Surrogate-model predictions

estimated r²SCAN+rVV10 gives CoPt(101) with a Mo3Si(111) overlayer a work per unit area to separate the interface into two free surfaces of 4.2 J m-2.

estimated r²SCAN+rVV10 gives Fm-3m Pd(110) on R-3m RbLaS2(10-14) (remark: this method failed a lab check: work of separation) a work per unit area to separate the interface into two free surfaces of 1.5 J m-2.

estimated r²SCAN+rVV10 gives NdMg2(111) with a LaZn(110) overlayer a work per unit area to separate the interface into two free surfaces of 1.8 J m-2.

estimated r²SCAN+rVV10 gives Ca4Sb2O(001) with a LaRu2(100) overlayer (remark: this method failed a lab check: work of separation) a work per unit area to separate the interface into two free surfaces of 1.4 J m-2.

estimated r²SCAN+rVV10 gives NaHoS2(0001) with a Ta3N5(001) overlayer a work per unit area to separate the interface into two free surfaces of 1.1 J m-2.

estimated r²SCAN+rVV10 gives Ti2O3(01-12) with a Nb(110) overlayer a work per unit area to separate the interface into two free surfaces of 2.6 J m-2.

estimated r²SCAN+rVV10 predicts that Hf3AlN(021) with a Co2FeAl(110) overlayer has a work per unit area to separate the interface into two free surfaces of 4.2 J m-2.

estimated r²SCAN+rVV10 gives Fm-3m Co2MnSi(211) on P-6m2 NbN(10-11) a work per unit area to separate the interface into two free surfaces of 3.6 J m-2.

estimated r²SCAN+rVV10 predicts that CoGa(111) with a WN(10-10) overlayer has a work per unit area to separate the interface into two free surfaces of 3.1 J m-2.

estimated r²SCAN+rVV10 gives GaP(110) with an YPtSb(110) overlayer a work per unit area to separate the interface into two free surfaces of 1.2 J m-2.

estimated r²SCAN+rVV10 gives InGaP2(100) [zincblende (110)] with a ZnAl2S4(110) overlayer a work per unit area to separate the interface into two free surfaces of 0.7 J m-2.

estimated r²SCAN+rVV10 predicts that WC(10-10) with a tetragonal MoO2(101) overlayer has a work per unit area to separate the interface into two free surfaces of 2.4 J m-2.

estimated r²SCAN+rVV10 predicts that ThRh3(110) with a LaMg3(100) overlayer has a work per unit area to separate the interface into two free surfaces of 3.8 J m-2.

estimated r²SCAN+rVV10 gives La10Si8O3(10-10) with a TmIn3(100) overlayer a work per unit area to separate the interface into two free surfaces of 1.8 J m-2.

estimated r²SCAN+rVV10 gives NiAl(110) with an Os(0001) overlayer a work per unit area to separate the interface into two free surfaces of 4.6 J m-2.

estimated r²SCAN+rVV10 predicts that Zn(0001) deposited on HfO2(101) (tetragonal zirconia structure) (remark: this method failed a lab check: a work of adhesion's change between two substrates) has a reversible work per unit area to separate the interface into two free surfaces of 0.5 J m-2.

estimated r²SCAN+rVV10 predicts that I4/mmm TiAl3(001) on Fd-3m LiGa(100) has a work per unit area to separate the interface into two free surfaces of 2.1 J m-2.

estimated r²SCAN+rVV10 predicts that P42/n Nb3Si(100) on R-3m PdCoO2(01-15) has a work per unit area to separate the interface into two free surfaces of 4.2 J m-2.

estimated r²SCAN+rVV10 gives Rb2S(110) with a rhombohedral Ga2O3(01-12) overlayer a work per unit area to separate the interface into two free surfaces of 0.8 J m-2.

estimated r²SCAN+rVV10 gives Cs2HgO2(110) with a TaNi2(110) overlayer (remark: this method failed a lab check: work of separation) a work per unit area to separate the interface into two free surfaces of 2.6 J m-2.

estimated r²SCAN+rVV10 gives Fm-3m Ir(100) on R-3m RbHoS2(10-14) (remark: this method failed a lab check: work of separation) a work per unit area to separate the interface into two free surfaces of 1.7 J m-2.

estimated r²SCAN+rVV10 gives LaBO3(100) with a TlF(100) overlayer a work per unit area to separate the interface into two free surfaces of 0.4 J m-2.

estimated r²SCAN+rVV10 predicts that MnF2(100) with an AgSbF6(110) overlayer has a work per unit area to separate the interface into two free surfaces of 0.5 J m-2.

estimated r²SCAN+rVV10 predicts that I4/mmm ZrAl3(101) on P63/mmc WB2(0001) has a work per unit area to separate the interface into two free surfaces of 4.2 J m-2.